Values estimated by a neural network for real and hypothetical materials (not first-principles results).

Ba₀.₅Sr₀.₅HfO₃/La₀.₅Y₀.₅LuO₃ interface on a (001) SrZr₀.₂₅Sn₀.₇₅O₃ substrate; an ML model of a dielectric-dependent hybrid + spin-orbit coupling (remark: this method failed a lab check); conduction band offset of La₀.₅Y₀.₅LuO₃ with respect to Ba₀.₅Sr₀.₅HfO₃ 1.46 eV
β-Al₁.₅Ga₀.₅O₃/β-AlGaO₃ interface on a (010) β-Al₀.₅In₀.₂₅Ga₁.₂₅O₃ substrate; an ML model of a dielectric-dependent hybrid + spin-orbit coupling (remark: this method failed a lab check); conduction band offset of β-AlGaO₃ with respect to β-Al₁.₅Ga₀.₅O₃ -0.38 eV
β-Ga₂O₃/β-Al₀.₂₅Ga₁.₇₅O₃ interface on a (001) β-Al₁.₅In₀.₂₅Ga₀.₂₅O₃ substrate; an ML model of a dielectric-dependent hybrid + spin-orbit coupling (remark: this method failed a lab check); conduction band offset of β-Al₀.₂₅Ga₁.₇₅O₃ with respect to β-Ga₂O₃ 0.20 eV
PbZrO₃/LaLu₀.₇₅Y₀.₂₅O₃ interface on a (001) KNbO₃ substrate; an ML model of a dielectric-dependent hybrid + spin-orbit coupling (remark: this method failed a lab check); conduction band offset of LaLu₀.₇₅Y₀.₂₅O₃ with respect to PbZrO₃ 3.21 eV
PbTiO₃/NaNbO₃ interface on a (001) SrTiO₃ substrate; an ML model of a dielectric-dependent hybrid + spin-orbit coupling (remark: this method failed a lab check); conduction band offset of NaNbO₃ with respect to PbTiO₃ -0.19 eV
β-Al1.5In0.25Ga0.25O3/β-Al0.25In0.25Ga1.5O3 on β-Al0.5Ga1.5O3(−201); an ML model of a dielectric-dependent hybrid + spin-orbit coupling (remark: this method failed a lab check); conduction band offset of β-Al₀.₂₅In₀.₂₅Ga₁.₅O₃ with respect to β-Al₁.₅In₀.₂₅Ga₀.₂₅O₃ -0.90 eV
Ca0.5Pb0.5Zr0.5Sn0.5O3/Ca0.5Pb0.5HfO3 on SrTiO3(001); an ML model of a dielectric-dependent hybrid + spin-orbit coupling (remark: this method failed a lab check); conduction band offset of Ca₀.₅Pb₀.₅HfO₃ with respect to Ca₀.₅Pb₀.₅Zr₀.₅Sn₀.₅O₃ 0.10 eV
β-Al₁.₅Ga₀.₅O₃/β-Al₀.₅In₀.₅GaO₃ interface on a (010) β-Al₀.₇₅In₀.₂₅GaO₃ substrate; an ML model of a dielectric-dependent hybrid + spin-orbit coupling (remark: this method failed a lab check); conduction band offset of β-Al₀.₅In₀.₅GaO₃ with respect to β-Al₁.₅Ga₀.₅O₃ -1.58 eV
SrZrO₃/SrZr₀.₇₅Ti₀.₂₅O₃ interface on a (001) SrTiO₃ substrate; an ML model of a dielectric-dependent hybrid + spin-orbit coupling (remark: this method failed a lab check); conduction band offset of SrZr₀.₇₅Ti₀.₂₅O₃ with respect to SrZrO₃ -0.94 eV
SrSnO3/KTa0.5Nb0.5O3 on SrTiO3(001); an ML model of a dielectric-dependent hybrid + spin-orbit coupling (remark: this method failed a lab check); conduction band offset of KTa₀.₅Nb₀.₅O₃ with respect to SrSnO₃ -0.88 eV
BaTiO₃/SrZr₀.₂₅Hf₀.₇₅O₃ interface on a (001) Sr₀.₅Pb₀.₅Hf₀.₇₅Ti₀.₂₅O₃ substrate; an ML model of a dielectric-dependent hybrid + spin-orbit coupling (remark: this method failed a lab check); conduction band offset of SrZr₀.₂₅Hf₀.₇₅O₃ with respect to BaTiO₃ 2.25 eV
PbSnO₃/Ba₀.₅Pb₀.₅SnO₃ interface on a (001) SrZr₀.₂₅Hf₀.₇₅O₃ substrate; an ML model of a dielectric-dependent hybrid + spin-orbit coupling (remark: this method failed a lab check); conduction band offset of Ba₀.₅Pb₀.₅SnO₃ with respect to PbSnO₃ -0.49 eV
BaHf0.25Ti0.75O3/SrHfO3 on LaInO3(001); an ML model of a dielectric-dependent hybrid + spin-orbit coupling (remark: this method failed a lab check); conduction band offset of SrHfO₃ with respect to BaHf₀.₂₅Ti₀.₇₅O₃ 2.46 eV
CaSnO₃/SrZr₀.₅Sn₀.₅O₃ interface on a (001) NdGaO₃ substrate; an ML model of a dielectric-dependent hybrid + spin-orbit coupling (remark: this method failed a lab check); conduction band offset of SrZr₀.₅Sn₀.₅O₃ with respect to CaSnO₃ 1.81 eV
PbHf₀.₂₅Sn₀.₇₅O₃/BiInO₃ interface on a (001) PbHf₀.₂₅Sn₀.₇₅O₃ substrate; an ML model of a dielectric-dependent hybrid + spin-orbit coupling (remark: this method failed a lab check); conduction band offset of BiInO₃ with respect to PbHf₀.₂₅Sn₀.₇₅O₃ -0.04 eV
β-Al₁.₂₅In₀.₂₅Ga₀.₅O₃/β-Al₀.₅Ga₁.₅O₃ interface on a (010) β-Al₀.₂₅Ga₁.₇₅O₃ substrate; an ML model of a dielectric-dependent hybrid + spin-orbit coupling (remark: this method failed a lab check); conduction band offset of β-Al₀.₅Ga₁.₅O₃ with respect to β-Al₁.₂₅In₀.₂₅Ga₀.₅O₃ -0.25 eV